| crystal | method | remark | mean bond length ⟨d⟩ [Å] |
|---|---|---|---|
| amorphous H58C37Si5 at 1.920 g/cm³ | ML-r2SCAN+rVV10 | a learned potential made the glass | 1.632 |
| amorphous barium silicon oxide (Si/(Ba+Si) = 0.32) | ML-r2SCAN+rVV10 | a learned potential made the glass | 2.511 |
| amorphous La79Ir21 oxynitride with 13% N | ML-r2SCAN+rVV10 | a learned potential made the glass | 2.435 |
| amorphous tantalum scandium oxide (Sc/(Ta+Sc) = 0.3) | ML-r2SCAN+rVV10 | a learned potential made the glass | 2.016 |
| amorphous niobium zirconium barium oxide (Nb₀.₉₁Zr₀.₀₅Ba₀.₀₄O₂.₄₁₅) | ML-r2SCAN+rVV10 | a learned potential made the glass | 2.021 |
| amorphous Si49Pd30Ba21 oxide | ML-r2SCAN+rVV10 | a learned potential made the glass | 2.143 |
| amorphous bismuth tellurium titanium oxide (Te/(Bi+Te+Ti) = 0.33, Ti/(Bi+Te+Ti) = 0.1) | ML-r2SCAN+rVV10 | a learned potential made the glass | 2.186 |
| amorphous hafnium zirconium aluminum oxide (Hf₀.₈₃Zr₀.₁₁Al₀.₀₆O₁.₉₇) | ML-r2SCAN+rVV10 | a learned potential made the glass | 2.096 |
| amorphous Sb77Zn23 oxide | ML-r2SCAN+rVV10 | a learned potential made the glass | 1.986 |
| W-Ge-Ti-Ni glass (38 at.% Ge, 11 at.% Ti and 3 at.% Ni, balance W) | ML-r²SCAN | a learned potential made the glass | 2.760 |
| amorphous SiMgON (33.3 at.% Si, 2.1 at.% Mg, 56.2 at.% O and 8.4 at.% N) | ML-r2SCAN+rVV10 | a learned potential made the glass | 1.666 |
| amorphous Se-In (13 at.% In, balance Se) | ML-r2SCAN+rVV10 | a learned potential made the glass | 2.510 |
| amorphous Mo-P-C-B (24 at.% P, 23 at.% C and 20 at.% B, balance Mo) | ML-r²SCAN | a learned potential made the glass | 2.349 |
| amorphous Sn-doped SiO₂ (8 cation % Sn) | ML-r2SCAN+rVV10 | a learned potential made the glass | 1.658 |
| amorphous Nb-N-P (42 at.% N and 8 at.% P, balance Nb) | ML-r²SCAN | a learned potential made the glass | 2.565 |
| Fe-B-P glass (4 at.% B and 3 at.% P, balance Fe) | ML-r²SCAN | a learned potential made the glass | 2.564 |